Machine-learning estimates, not calculations

estimated r2SCAN+rVV10 run on cubic HoTl(110) on rhombohedral KLaO₂(0001) (remark: this method failed a lab check: work of separation) finished: work of separation (WoS) = 0.37 J/m2
estimated r2SCAN+rVV10 run on P-6m2 NbN(10-10) on P63/mmc InGaO3(11-20) (remark: this method failed a lab check: work of separation) finished: work of separation (WoS) = 1.11 J/m2